Estimated by a model fitted to DFT

Formula & Method & Remark & Result \\
\hline
C15 MgCu2 (111) grown on hexagonal niobium diselenide (0001) & ML-predicted r2SCAN+rVV10 & - & separation work 1.57 J/m² \\
tetragonal Ta5Ge3 (110) grown on rhombohedral indium monoselenide (0001) & ML-predicted r2SCAN+rVV10 & this method failed a lab check: work of separation & separation work 1.78 J/m² \\
tetragonal pentatungsten trisilicide (101) grown on orthorhombic magnesium dititanate (001) & ML-predicted r2SCAN+rVV10 & this method failed a lab check: work of separation & separation work 1.97 J/m² \\
Pm-3m MgAu(110) on P4/mmm PdHg(101) & ML-predicted r2SCAN+rVV10 & - & separation work 1.96 J/m² \\
hexagonal Pd2Ge (11-21) grown on trigonal tellurium (10-10) & ML-predicted r2SCAN+rVV10 & this method failed a lab check: work of separation & separation work 1.06 J/m² \\
boron oxide (01−11) (trigonal boria type) covered by cerium (001) & ML-predicted r2SCAN+rVV10 & this method failed a lab check: a work of adhesion's change between two substrates & ideal work of separation (W_sep) 0.89 J/m² \\
fcc palladium (100) grown on CrB-type nickel monoboride (111) & ML-predicted r2SCAN+rVV10 & - & separation work 4.02 J/m² \\
R-3 Mo3Te4(01-12) on I4/mmm MoSi2(001) & ML-predicted r2SCAN+rVV10 & - & separation work 0.89 J/m² \\
rhodium silicide (001) (FeSi type) covered by aluminum (001) & ML-predicted r2SCAN+rVV10 & this method has passed no lab check, and failed one on pairs that react & ideal work of separation (W_sep) 2.58 J/m² \\
hexagonal niobium diboride (0001) grown on trigonal hafnium disulfide (0001) & ML-predicted r2SCAN+rVV10 & this method failed a lab check: work of separation & separation work 2.12 J/m² \\
A15 Nb3Au (110) grown on spinel magnesium scandium sulfide (100) & ML-predicted r2SCAN+rVV10 & this method failed a lab check: work of separation & separation work 2.3 J/m² \\
orthorhombic SrNbO3 (100) grown on rhombohedral Ba2NF (10-14) & ML-predicted r2SCAN+rVV10 & this method failed a lab check: work of separation & separation work 1.57 J/m² \\
Pu2C3-type yttrium sesquicarbide (110) grown on orthorhombic SRO (100) & ML-predicted r2SCAN+rVV10 & - & separation work 3.26 J/m² \\
P63/mmc Zr2InN(10-10) on P213 PtAl(110) & ML-predicted r2SCAN+rVV10 & - & separation work 2.49 J/m² \\
WC-type zirconium monotelluride (10-11) grown on B2 TiTc (110) & ML-predicted r2SCAN+rVV10 & - & separation work 3.05 J/m² \\
cubic titanium nickel tin (110) grown on monoclinic alumina (100) & ML-predicted r2SCAN+rVV10 & - & separation work 0.76 J/m² \\
hafnium monosilicide (111) (FeB type) covered by vanadium (110) & ML-predicted r2SCAN+rVV10 & this method has passed no lab check, and failed one on pairs that react & ideal work of separation (W_sep) 4.13 J/m² \\
molybdenum mononitride (10−11) (δ-MoN type) covered by yttrium (0001) & ML-predicted r2SCAN+rVV10 & this method has passed no lab check, and failed one on pairs that react & ideal work of separation (W_sep) 3.55 J/m² \\
Fd-3m YNi2(111) on Fddd TiSi2(010) & ML-predicted r2SCAN+rVV10 & - & separation work 3.67 J/m² \\
hexagonal tantalum diboride (10-11) grown on trigonal tantalum hemicarbide (01-11) & ML-predicted r2SCAN+rVV10 & - & separation work 4.01 J/m² \\
trigonal hafnium diselenide (0001) grown on anti-Ruddlesden-Popper Ca4P2O (101) & ML-predicted r2SCAN+rVV10 & - & separation work 0.58 J/m² \\
rhombohedral scandium borate (10-11) grown on cubic copper(I) iodide (110) & ML-predicted r2SCAN+rVV10 & - & separation work 0.26 J/m² \\
C15 HfMo2 (100) grown on bcc sodium (110) & ML-predicted r2SCAN+rVV10 & - & separation work 1.49 J/m² \\
I4/mcm Nb5Si3(100) on Fm-3m MgS(100) & ML-predicted r2SCAN+rVV10 & this method failed a lab check: work of separation & separation work 1.59 J/m² \\
tetragonal pentatantalum trisilicide (101) grown on rhombohedral ferric oxide (01-12) & ML-predicted r2SCAN+rVV10 & this method failed a lab check: work of separation & separation work 2.67 J/m² \\
P6/mmm NbAu2(10-10) on I-42d CuInSe2(101) & ML-predicted r2SCAN+rVV10 & this method failed a lab check: work of separation & separation work 2.27 J/m² \\
P63/mmc C(0001) on R-3 ZnTiO3(0001) & ML-predicted r2SCAN+rVV10 & this method failed a lab check: work of separation & separation work 0.42 J/m² \\
tetragonal cobalt distannide (100) grown on cubic cobalt disilicide (110) & ML-predicted r2SCAN+rVV10 & - & separation work 1.81 J/m² \\
tetragonal scandium vanadate (110) grown on wolframite nickel tungstate (120) & ML-predicted r2SCAN+rVV10 & - & separation work 1.21 J/m² \\
tetragonal yttrium tetraboride (100) grown on tetragonal MnIr (110) & ML-predicted r2SCAN+rVV10 & - & separation work 3.36 J/m² \\
L12 ScRh3 (100) grown on cubic zinc gallate (100) & ML-predicted r2SCAN+rVV10 & this method failed a lab check: work of separation & separation work 2.93 J/m² \\
cubic cesium auride (110) grown on cubic carbon (111) & ML-predicted r2SCAN+rVV10 & - & separation work 0.8 J/m² \\